Rb2CdO2 in C2/c was studied in ML-hybrid DFT (HSE06), where its predicted band-gap energy equals 2.6 eV.

Mg2Zn2Sb2Te in R-3m was studied in ML-HSE06+D3, where its predicted band-gap energy equals 0.6 eV.

Within ML-hybrid DFT (HSE06), CaZn₃Sn₃CO₁₂ in Pm is found to have a predicted band-gap energy of 3.3 eV.

Within ML-hybrid DFT (HSE06), BaPb₄Ti₅O₁₅ in Cm is found to have a predicted band-gap energy of 3.1 eV.